Surrogate-model predictions

formula; functional; remark; ideal work of separation [J/m²]
CuAu(110)/AsS2(100) interface; ML-predicted r2SCAN+rVV10; this method failed a lab check: work of separation; 0.95
I4/m Ti5Te4(100) on Pm-3n Nb3Ge(110); ML-predicted r2SCAN+rVV10; -; 1.74
Pmmn Ag3Sn(100) on Pnnm CuSe2(010); ML-predicted r2SCAN+rVV10; -; 0.86
Cu2CdSiTe4(001)/OsP2(101) interface; ML-predicted r2SCAN+rVV10; -; 1.2
hexagonal C(0001)/ZrTe(11-20) interface; ML-predicted r2SCAN+rVV10; -; 0.36
Ni3Se2(10-11)/TaC(100) interface; ML-predicted r2SCAN+rVV10; -; 1.32
Cu2ZnSnS4(100)/Ta3N5(110) interface; ML-predicted r2SCAN+rVV10; -; 0.85
P-31c Ti6O(10-10) on Pm-3m LuPd(110); ML-predicted r2SCAN+rVV10; -; 2.85
PaIr3(110)/Pt2Si(101) interface; ML-predicted r2SCAN+rVV10; -; 3.45
NbIr(110)/SnO(001) interface; ML-predicted r2SCAN+rVV10; this method failed a lab check: work of separation; 1.82
Cr(111)/YH2(110) interface; ML-predicted r2SCAN+rVV10; -; 2.22
CaTi2O4(010)/CuAu(110) interface; ML-predicted r2SCAN+rVV10; -; 2.06
Li(110)/TmMg(110) interface; ML-predicted r2SCAN+rVV10; -; 1.44
Ti5Si3(0001)/MgPd(111) interface; ML-predicted r2SCAN+rVV10; -; 3.79
AuBr(001)/Li3TaO4(001) interface; ML-predicted r2SCAN+rVV10; -; 0.26
Cmcm LaRh(010) on R-3m Sr3V2O8(0001); ML-predicted r2SCAN+rVV10; this method failed a lab check: work of separation; 0.99